Ba2GeSe2F2 (No. 115)
functional: ML-r2SCAN+rVV10 shifted to the HSE06 gap
refractive index at long wavelengths: 2.43